Surrogate-model predictions

- α-Al2O3, single Be atom replacing Al with Sc occupying one Al site as its nearest neighbour: surrogate HSE06 energy lowering upon pairing, Be_Al(0) + Sc_Al(0) → Be_Al–Sc_Al(0) 0.32 eV
- hexagonal La2O3 (P-3m1), substitutional K on the La site directly beside a single Co interstitial: ML-estimated HSE06 pair binding energy at total charge -3 0.12 eV
- beta-Si3N4 (P63/m), first-neighbour pair formed by one Nb atom in place of a host Si atom and Si at a site normally held by N: estimated HSE06 binding energy (positive if they attract) (Nb_Si(0) + Si_N(+1) → Nb_Si–Si_N(+1)) 1.16 eV
- HfZrO4 (Pc), single B atom replacing Hf and Cd at a site normally held by Hf side by side, an ordered alloy: ML-estimated HSE06 binding energy (positive if they attract) (between neutral defects) 1.27 eV
- zinc-blende GaAs, one Cd atom in place of a host Ga atom with one S atom in place of a host As atom as its nearest neighbour: surrogate HSE06 binding energy (positive if they attract) (Cd_Ga(-1) + S_As(+1) → Cd_Ga–S_As(0)) 0.65 eV
- 4H-SiC, Co interstitial directly beside a single Ni interstitial: surrogate HSE06 binding energy (attraction positive) for Co_i(0) + Ni_i(-1) → Co_i–Ni_i(-1) 0.96 eV
- low quartz (SiO2), Cu interstitial next to substitutional F on the O site: estimated HSE06 complex binding energy for total charge -2 0.07 eV
- m-ZrO2, nearest-neighbour configuration of the Na_Zr substitutional defect and the W-on-Zr substitution: ML-predicted HSE06 binding energy evaluated at the host's own trapped hole's level -0.42 eV
- wurtzite BeO, substitutional Li on the Be sublattice beside Ag in place of one Be atom: ML-HSE06 binding energy (positive if they attract) (Fermi level at mid-gap) -0.63 eV
- β-Ga2O3, C in place of one Ga atom next to Nb in place of one Ga atom: surrogate HSE06 complex binding energy, C_Ga(+1) + Nb_Ga(+2) → C_Ga–Nb_Ga(+3) 0.1 eV
- wurtzite ZnO, Cu on Zn's site next to Hf on Zn's site: ML-predicted HSE06 binding energy (positive if they attract) (Fermi level at mid-gap) 0.14 eV
- silicon, interstitial F next to interstitial Li: surrogate HSE06 binding energy (attraction positive) for F_i(+1) + Li_i(+1) → F_i–Li_i(+2) -0.14 eV
- rutile SnO2, substitutional Sb on the Sn sublattice next to substitutional Ti on the Sn sublattice: ML-HSE06 Fermi-level-dependent binding energy at mid-gap 0.08 eV
- zinc-blende GaSb, nearest-neighbor pair of manganese on the gallium site and magnesium substituting for gallium: estimated HSE06 pair binding energy for a Fermi level at the conduction band's bottom -0.19 eV
- bulk 2H-WSe2, Mn atom at an interstitial site next to a Mn_i interstitial: ML-HSE06 energy lowering upon pairing, Mn_i(0) + Mn_i(+1) → Mn_i–Mn_i(+1) 0.77 eV
- Cu2O (Pn-3m), P on O's site next to interstitial vanadium (V, which isn't a vacancy): ML-HSE06 binding energy (positive if they attract) (P_O(-1) + vanadium_i(+1) → P_O–vanadium_i(0)) 1.12 eV